| Crystal | Space group | Method | Onset of direct absorption at 1 per μm [eV] |
|---|---|---|---|
| Rb2NiH6 | #225 | ML-r²SCAN shifted to the HSE06 gap | 4.94 |
| C8H17Cl4N3O4Bi | Ima2 | ML-r²SCAN+rVV10 shifted to the HSE06 gap | 4.36 |
| NiSn3F9 | #9 | ML-r²SCAN+U shifted to the HSE06 gap | 1.61 |
| C28H28P6 | P-1 | ML-r²SCAN+rVV10 shifted to the HSE06 gap | 4.01 |
| C2H6KO10Nb2V2 | #2 | ML-r²SCAN+U+rVV10 shifted to the HSE06 gap | 2.92 |
| MnGe2F6 | #15 | ML-r²SCAN+U+rVV10 shifted to the HSE06 gap | 5.33 |
| Ba4ZnCdOs2O12 | #36 | ML-r²SCAN shifted to the HSE06 gap | 1.39 |
| K2SrCd2O4 | #12 | ML-r²SCAN shifted to the HSE06 gap | 2.81 |
| CuGaI3Cl | #1 | ML-r²SCAN+rVV10 shifted to the HSE06 gap | 3.26 |
| Na3NbCdAg2S6 | P-1 | ML-r²SCAN shifted to the HSE06 gap | 2.12 |
| TlCu2AsCl6 | #148 | ML-r²SCAN+rVV10 shifted to the HSE06 gap | 3.07 |
| SrMg12Fe12Ni3O35 | #7 | ML-r²SCAN+U shifted to the HSE06 gap | 1.95 |
| C28H28I2Pb2 | #2 | ML-r²SCAN+rVV10 shifted to the HSE06 gap | 3.84 |
| C6H13F3CoN2 | #4 | ML-r²SCAN+rVV10 shifted to the HSE06 gap | 5.49 |
| LaYBi4Br2O8 | #8 | ML-r²SCAN shifted to the HSE06 gap | 2.99 |
| Ac2GeI2 | #166 | ML-r²SCAN+rVV10 shifted to the HSE06 gap | 0.93 |
| Gd2Ni2O5 | #14 | ML-r²SCAN+U shifted to the HSE06 gap | 3.84 |
| Sr24Nb15VO64 | #160 | ML-r²SCAN shifted to the HSE06 gap | 4.77 |
| AlGeAs | R3m | ML-r²SCAN shifted to the HSE06 gap | 1.69 |
| Rb2Be2O3 | P21/c | ML-r²SCAN shifted to the HSE06 gap | 5.41 |
| Na2Li2NbVAg2S8 | I41md | ML-r²SCAN+rVV10 shifted to the HSE06 gap | 1.77 |
| CdAu2F8 | C2/m | ML-r²SCAN+rVV10 shifted to the HSE06 gap | 4.25 |
| C9H11ClN2O | P-1 | ML-r²SCAN+rVV10 shifted to the HSE06 gap | 3.88 |
| Na12Mn3Be2V6O19 | #164 | ML-r²SCAN shifted to the HSE06 gap | 2.48 |